Learned estimates of DFT results for materials that may not exist

## YCu2 on 3C-SiC(001)
ML-r2SCAN results
interfacial energy: 1.38 J m⁻²

## Si(110)/BaSi6 interface, with segregated Ca
ML-r2SCAN results
interfacial energy: 0.05 J m⁻²

## β-Ga2O3(-201)/Ag3Sn interface
ML-r2SCAN results
interfacial energy: 1.11 J m⁻²

## Si(111)/TaSn2 interface, with segregated Mo
ML-r2SCAN results
interfacial energy: 0.86 J m⁻²

## 4H-SiC(000-1)/AuZn interface
ML-r2SCAN results
interfacial energy: 1.66 J m⁻²

## Cd2SeTe(110)/ZrSi interface
ML-r2SCAN results
interfacial energy: 0.50 J m⁻²

## β-Ga2O3(-201)/ScIr interface
ML-r2SCAN results
interfacial energy: -1.64 J m⁻²

## GaAs(110)/NbC interface
ML-r2SCAN results
interfacial energy: 0.81 J m⁻²

## AlAs(110)/VAu2 interface
ML-r2SCAN results
interfacial energy: 0.79 J m⁻²

## Si(111)/PtGa2 interface, with segregated Sb
ML-r2SCAN results
interfacial energy: 0.62 J m⁻²

## 6H-SiC(000-1)/ScGe interface
ML-r2SCAN results
interfacial energy: 1.73 J m⁻²

## diamond(111)/NiP interface
ML-r2SCAN results
interfacial energy: 3.31 J m⁻²